Formula & Symmetry & System & Theory & Remark & Result \\
\hline
CeO$_2$(111)/Hf(0001) interface & - & - & ML-r²SCAN+rVV10 with HSE06 band edges & - & electron barrier 0.65 eV \\
BiCuO2 & R-3m & - & ML-r²SCAN, over all directions & - & mean electron effective mass 0.42 electron masses \\
MgZr$_3$N$_2$O$_2$ & R3m & - & ML-r²SCAN & - & bulk modulus 208 GPa \\
Nb3AsSe6 & P6322 & - & ML-r²SCAN & - & formation energy -0.82 eV per atom \\
NiSb contact to GaN(000-1) & - & - & ML-r²SCAN with HSE06 band edges & this method failed a lab check & electron barrier 1.17 eV \\
PtAs$_2$O$_7$ & P2$_1$/c & for T = 300 K & ML-r²SCAN & - & isotopically pure lattice thermal conductivity 6.1 W/(m K) \\
NH$_4$CdCl$_3$ & Pnma & - & ML-r²SCAN+rVV10 & - & predicted band gap 4.08 eV \\
MnTaF7 & Pa-3 & - & ML-r²SCAN0 & - & static dielectric constant 7.0 \\
BaAu$_2$GeSe$_4$(1 0 0) surface & I222 & - & ML-r²SCAN & - & surface energy 0.20 J/m² \\
Zr$_8$Pd$_2$Bi & Pm & Zr vacancy (V$_{\mathrm{Zr}}$) diffusion, path: the easiest & ML-r²SCAN on a learned potential's paths & - & migration barrier 0.65 eV \\
Cu2MgSe2 & P21 & - & ML-r²SCAN & - & hole mass 0.96 m_e \\
MgPd$_4$Sn & C2/m & - & ML-r²SCAN & - & bulk modulus 139 GPa \\